# Output of a DFT surrogate (not simulated directly)

We ran ML-r2SCAN and HSE06 on B3Ba4DyO16Zr3 (P2_13, cubic) and found that its total infrared intensity is 28311 km/mol.
We ran ML-r2SCAN+U and HSE06 on NaPt(SO4)2 (C2/m) and found that its total infrared intensity is 9025 km/mol.
When BeO3Si (R-3, rhombohedral) is calculated with ML-r²SCAN, the total infrared intensity is 4894 km/mol.
When Ag2F8PdSn (P-1, triclinic) is calculated with ML-r²SCAN, the total infrared intensity is 2204 km/mol.
When F6K2Zr (P4_2/mnm, tetragonal) is calculated with ML-r²SCAN, the total infrared intensity is 2326 km/mol.
We ran ML-r²SCAN on B2C12Ca4Fe3 (Cmcm, orthorhombic) and found that its total infrared intensity is 22450 km/mol.
We ran ML-r²SCAN on Ba2Hf5N8 (Pmn2_1, orthorhombic) and found that its total infrared intensity is 25958 km/mol.
When Al5Ga3As3SeS9 (Pmc21) is calculated with ML-r²SCAN, the total infrared intensity is 6373 km/mol.
We ran ML-r²SCAN on F5HoInSeTb (P2_1, monoclinic) and found that its total infrared intensity is 3128 km/mol.
When F6MgTi (R-3, rhombohedral) is calculated with ML-r2SCAN+U and HSE06, the total infrared intensity is 3681 km/mol.
We ran ML-r²SCAN on F8Li2Sr (I422, tetragonal) and found that its total infrared intensity is 2969 km/mol.
We ran ML-r²SCAN on Bi2In6O20PV3 (C2/m, monoclinic) and found that its total infrared intensity is 27585 km/mol.
We ran ML-r²SCAN on O7Ra3Sr4 (Immm, orthorhombic) and found that its total infrared intensity is 8914 km/mol.
We ran ML-r2SCAN+U and HSE06 on La3Mn9Ga8Co4O36 (R3) and found that its total infrared intensity is 34009 km/mol.
We ran ML-r2SCAN+rVV10 and r2SCAN on BNaSe2 (C2/m, monoclinic) and found that its total infrared intensity is 1221 km/mol.
We ran ML-r²SCAN on AgF7Sr2 (C2, monoclinic) and found that its total infrared intensity is 2002 km/mol.
We ran ML-r2SCAN+rVV10 and r2SCAN on Cs2LiAuCl6 (I4/mmm) and found that its total infrared intensity is 1035 km/mol.
We ran ML-r2SCAN+rVV10 and r2SCAN on GeInTe3 (P-31m, trigonal) and found that its total infrared intensity is 743 km/mol.
When O8V3Zn2 (P1, triclinic) is calculated with ML-r2SCAN+U and HSE06, the total infrared intensity is 15005 km/mol.
We ran ML-r2SCAN+rVV10 and r2SCAN on P4Se3Te3 (R3m, rhombohedral) and found that its total infrared intensity is 10724 km/mol.
When AsO3W (R-3, rhombohedral) is calculated with ML-r2SCAN+U and HSE06, the total infrared intensity is 4408 km/mol.
We ran ML-r2SCAN+U and HSE06 on Cu2O9Ti4 (C2/m, monoclinic) and found that its total infrared intensity is 21764 km/mol.
When CCsFO3Zn (P-6c2, hexagonal) is calculated with ML-r²SCAN, the total infrared intensity is 4134 km/mol.
We ran ML-r²SCAN on B3O14Sb3Sr2 (R-3m, rhombohedral) and found that its total infrared intensity is 17437 km/mol.
We ran ML-r²SCAN on Ba9Ca12Mg2O24Zn (P2_1, monoclinic) and found that its total infrared intensity is 27083 km/mol.
We ran ML-r2SCAN+rVV10 and r2SCAN on CdHoRbSe3 (Cmcm, orthorhombic) and found that its total infrared intensity is 937 km/mol.
When O5Sn2Sr (P2_12_12_1, orthorhombic) is calculated with ML-r²SCAN, the total infrared intensity is 5192 km/mol.
We ran ML-r2SCAN+U and HSE06 on LaFeZr(AsO4)3 (R3c) and found that its total infrared intensity is 16304 km/mol.
We ran ML-r2SCAN+rVV10 and r2SCAN on Br11Cs3Ge3In2 (Pm-3m, cubic) and found that its total infrared intensity is 4799 km/mol.
When AlCl2 (Pnna) is calculated with ML-r2SCAN+rVV10 and r2SCAN, the total infrared intensity is 633 km/mol.
We ran ML-r2SCAN and HSE06 on Cu3Dy4O14V2 (P1, triclinic) and found that its total infrared intensity is 19671 km/mol.
We ran ML-r²SCAN on PbRb2Sb2Sr (Ibam, orthorhombic) and found that its total infrared intensity is 771 km/mol.